Estimated by a model fitted to DFT

1. zinc-blende silicon carbide, Ni_C-Si_i complex: ML-predicted DFT-HSE06 (remark: shallow levels aren't counted) transition level above valence band (+1/0) 1.27 eV
2. alumina (Al2O3) [C2/m, No. 12], migration of the Sb interstitial, θ-phase, 1+ charge state: ML-estimated DFT-r2SCAN migration barrier 0.55 eV